Estimates for ideal, clean interfaces

WC(10-11) (P-6m2)/TiN(100) (Fm-3m)
functional: ML-predicted r2SCAN+rVV10
work of separation: 2.68 J/m²

P63/mmc Tc(10-10) on Pm-3m TaIr3(110)
functional: ML-predicted r2SCAN+rVV10
work of separation: 4.98 J/m²

Be(0001) (P63/mmc)/SrCN2(01-12) (R-3m)
functional: ML-predicted r2SCAN+rVV10
remark: this method failed a lab check: work of separation
work of separation: 0.82 J/m²

film of Al3Sc(111) on HfN(001)
functional: ML-predicted r2SCAN+rVV10
remark: this method has passed no lab check, and failed one on pairs that react
work of separation: 2.09 J/m²

TaSi2(10-10) (P6422)/AlF3(01-12) (R-3c)
functional: ML-predicted r2SCAN+rVV10
remark: this method failed a lab check: work of separation
work of separation: 0.77 J/m²

Lu(0001) (P63/mmc)/ZrSi2(010) (Cmcm)
functional: ML-predicted r2SCAN+rVV10
work of separation: 3.82 J/m²

F-43m BAs(100) on P4/mmm K2PdCl4(001)
functional: ML-predicted r2SCAN+rVV10
work of separation: 0.43 J/m²

Al(110) (Fm-3m)/Cr3C2(100) (Pnma)
functional: ML-predicted r2SCAN+rVV10
work of separation: 4.04 J/m²